Estimated by a model fitted to DFT

estimated r²SCAN+rVV10 predicts that the cubic ZnS(110)/post-perovskite CaPtO₃(110) interface has an interface separation energy of 1.75 J m-2.
estimated r²SCAN+rVV10 gives Pm-3m Ba3SnO(100) on P4/mmm MnPt(001) an interface separation energy of 1.92 J m-2.
estimated r²SCAN+rVV10 gives the tetragonal Mo₅Si₃(110)/cubic YPt₃(110) interface an interface separation energy of 4.47 J m-2.
estimated r²SCAN+rVV10 gives the orthorhombic Nb₂B₃(010)/monoclinic Nb₂Se(100) interface an interface separation energy of 3.2 J m-2.
estimated r²SCAN+rVV10 predicts that the tetragonal MoSi₂(110)/cubic ZnS(100) interface (remark: this method failed a lab check: work of separation) has an interface separation energy of 1.23 J m-2.
estimated r²SCAN+rVV10 predicts that P6/mmm AlB2(0001) on P42/mmc PtS(112) (remark: this method failed a lab check: work of separation) has an interface separation energy of 2.57 J m-2.
estimated r²SCAN+rVV10 predicts that the cubic Fe(100)/rhombohedral ScBO₃(10-11) interface (remark: this method failed a lab check: work of separation) has an interface separation energy of 0.67 J m-2.
estimated r²SCAN+rVV10 predicts that the A15 W(111)/rhombohedral La₂GeI₂(0001) interface (remark: this method failed a lab check: work of separation) has an interface separation energy of 0.79 J m-2.
estimated r²SCAN+rVV10 predicts that the hexagonal Ta₅N₆(10-10)/NaCl-type NaI(100) interface (remark: this method failed a lab check: work of separation) has an interface separation energy of 0.84 J m-2.
estimated r²SCAN+rVV10 gives the Cu3Au-type VIr₃(110)/tetragonal Hf₅Te₄(100) interface an interface separation energy of 3.65 J m-2.
estimated r²SCAN+rVV10 predicts that the rhombohedral Ti₈C₅(0001)/γ-Ni(111) interface has an interface separation energy of 5.19 J m-2.
estimated r²SCAN+rVV10 gives the tetragonal Dy₂O₂Te(101)/monoclinic ZnSiO₃(110) interface an interface separation energy of 1.12 J m-2.